Every entry in this file is a machine-learned estimate of what the listed functional would return, not a calculated or measured result. Some random noise has been added.

Within ML-predicted r2SCAN, the minimum segregation energy (interface minus semiconductor interior, at the most favourable site) for VN on Si(110) with Co at an interstitial site at the interface (remark: an idealized interface) comes to -1.0 eV.
Turning to the amorphous Nb2O5/Si(001) interface with the Cu interstitial (remark: an idealized interface; a learned potential made the glass), the ML-predicted r2SCAN interfacial segregation energy amounts to -0.6 eV.
The ML-predicted r2SCAN+rVV10 value of the relaxed separation work for the interface between In(101) and ZrC(110) (rock salt structure) containing 7.5 atoms of C per square nanometre (remark: this method has passed no lab check, and failed one on pairs that react) is 0.4 J/m2.
For the defect in Si (Fd-3m) made by adding Li at an interstitial site to the vacancy-dopant cluster Zn4V, the ML-predicted HSE06 interstitial trapping energy (energy before capture minus energy after, neutral charge states throughout) is 1.2 eV.
In this work, the attachment energy (one extra neutral interstitial joining a neutral cluster, positive if bound) for an interstitial W atom trapped by a cluster of one Ga substituted next to a vacancy in silicon at the ML-predicted HSE06 level is 2.8 eV.
ML-predicted r2SCAN+rVV10 puts the interfacial work of separation (both surfaces relaxed, impurity retained by the one that binds it more strongly) for the Sn(100)/B-ended aluminium diboride-type ScB2(11-21) junction incorporating 10.5 atoms of Ti per square nanometre (remark: this method has passed no lab check, and failed one on pairs that react) at 3.3 J/m².
The ML-predicted r2SCAN solute segregation energy (energy with the dopant at its preferred interface site less that with it in the semiconductor) for Bi at a site normally held by Si at the plane of contact between RhGa and Si(111) (remark: an idealized interface) is about -1.3 eV.
According to ML-predicted r2SCAN, the segregation energy per dopant atom for Pd at an interstitial site at the plane of contact between Lu and SiGe(001) (remark: an idealized interface) equals -2.0 eV.
Our ML-predicted r2SCAN+rVV10 estimate of the separation energy per unit area (after relaxation, impurity kept on the side that minimizes the energy) for the TiN(001)/NaCl(001) (rock salt structure) junction incorporating C at 3.9 atoms per nm² (remark: this method failed a lab check: a work of adhesion's change between two substrates) is about 0.30 J/m2.
The ML-predicted r2SCAN+rVV10 result for the relaxed separation work (lower of the values for leaving the impurity on the film or on the substrate) of the Ir(111)/V-ended aluminium diboride-type VB2(0001) interface after the addition of 9.3e14 atoms/cm² of B (remark: this method has passed no lab check, and failed one on pairs that react) is 4.8 J/m2.
The ML-predicted r2SCAN functional places the segregation energy (energy change on moving the dopant from inside the semiconductor to its most stable interface site) for As on a host lattice site in the interfacial region of ZrC/Si(110) (remark: an idealized interface) at -1.7 eV.
The ML-predicted HSE06 functional places the neutral-state binding energy for the defect formed when the V_B defect captures one Cl atom in an interstitial position in BAs at 4.5 eV.
Applied to bixbyite Y2O3 with one C atom in an interstitial position sitting right next to substitutional Cu on the Y site, ML-predicted HSE06 gives the pair stabilization energy (energy saved by combining two neutral defects into a neutral complex) as about 3.36 eV.
The value we adopt for the ML-predicted HSE06 pair binding energy (energy of the isolated neutral defects minus that of the neutral pair) of interstitial Zn as a nearest neighbour of one Mo atom in an interstitial position in CeO2 is about 1.2 eV.
